Values estimated by a neural network for real and hypothetical materials.

* ordered Al<sub>0.5</sub>In<sub>0.5</sub>O in R-3m: ML-HSE06 predicted energy band gap 0.00 eV
* Ca<sub>2</sub>InO<sub>5</sub>Y in Cmc2<sub>1</sub>: ML-HSE06 predicted energy band gap 4.23 eV
* ordered Cs<sub>0.75</sub>Na<sub>2.25</sub>BO<sub>3</sub> in Cm: ML-HSE06 predicted energy band gap 4.67 eV
* Li<sub>3</sub>O<sub>4</sub>V in I-42m: ML-G0W0 with spin-orbit coupling predicted energy band gap 6.91 eV
* BiN<sub>6</sub>Sb<sub>3</sub> in R3m: ML-HSE06+D3 predicted energy band gap 1.59 eV
* NbO<sub>4</sub>Tl<sub>3</sub> in I-43m: ML-HSE06 predicted energy band gap 3.31 eV
* Ba<sub>2</sub>LuO<sub>4</sub>Sc in P4/mmm: ML-HSE06 predicted energy band gap 0.00 eV
* B<sub>10</sub>N<sub>4</sub>O<sub>9</sub> in P-62m: ML-HSE06 predicted energy band gap 6.16 eV
* Al<sub>3</sub>O<sub>6</sub>Sb in C2: ML-HSE06 with spin-orbit coupling predicted energy band gap 4.45 eV
* Rb3MgTiBr9 in P6322: ML-DD-r²SCANH with spin-orbit coupling predicted energy band gap 3.95 eV
* C6H4CsNO3 in P-1: an ML model of an optimally tuned hybrid with spin-orbit coupling predicted energy band gap 5.05 eV
* InMg<sub>2</sub>N<sub>4</sub>Nb in I-42m: ML-DD-r²SCANH with spin-orbit coupling predicted energy band gap 3.71 eV
* Na2Ba3Zr(PO4)4 in P-3: ML-HSE06 predicted energy band gap 6.00 eV
* KZnBe$_{3}$F$_{9}$ in P$\bar{6}$c2: ML-HSE06 predicted energy band gap 8.77 eV
* Be<sub>4</sub>O<sub>5</sub>Pb in Cm: ML-HSE06 predicted energy band gap 4.18 eV
* C<sub>16</sub>H<sub>14</sub>ClNO<sub>3</sub>S in P1: ML-HSE06 predicted energy band gap 4.15 eV
* AsFrMn in P4/nmm: ML-HSEsol predicted energy band gap 1.26 eV
* AuGaSe<sub>2</sub> in Pm: ML-HSE06 predicted energy band gap 1.54 eV
* C<sub>3</sub>La<sub>4</sub> in I-43d: ML-G0W0 with spin-orbit coupling predicted energy band gap 0.69 eV
* CI<sub>2</sub>O<sub>3</sub>Pb<sub>2</sub> in P4/mbm: ML-HSE06 predicted energy band gap 3.26 eV
* Ca4O2(CO4) in P-3: ML-HSE06 predicted energy band gap 5.64 eV
* CaS<sub>4</sub>Zn<sub>3</sub> in Cmc2<sub>1</sub>: ML-evGW0 predicted energy band gap 4.04 eV
* Ni<sub>2</sub>RhSe<sub>2</sub> in P-1: ML-HSE06 predicted energy band gap 0.00 eV
* MgO<sub>5</sub>SrU in C2/c: ML-GW (G0W0 from r²SCAN) predicted energy band gap 4.75 eV